Machine-learning estimates, not calculations

1. rutile titanium dioxide (P42/mnm), sodium incorporated on the titanium sublattice neighboring a vanadium interstitial: estimated DFT-HSE06 binding energy (positive if they attract) (Na_Ti(-3) + vanadium_i(+3) → Na_Ti–vanadium_i(0)) 0.87 eV
2. wurtzite GaN (P63mc), interstitial Fe next to interstitial O: estimated DFT-HSE06 binding energy (positive if they attract) (between neutral defects) 1.34 eV
3. InGaZnO4 (P2/m), vacancy of In next to a vacancy of Zn, an ordered alloy: surrogate DFT-HSE06 binding energy (positive if they attract) (v_In(0) + v_Zn(0) → v_In–v_Zn(0)) 1.17 eV
4. monoclinic ZrO2 (P21/c), Ga on O's site next to Re on Zr's site: surrogate DFT-HSE06 binding energy (positive if they attract) (Ga_O(+3) + Re_Zr(+3) → Ga_O–Re_Zr(+6)) -0.8 eV